Approximate values from a learned model for materials that may not exist (not calculations):

Calculations on Al₄Au₃PtSr₂ (space group P-4m2) with ML-DFT (r2SCAN) yield a ρ × λ (best axis) of 11.1 ×10⁻¹⁶ Ω m².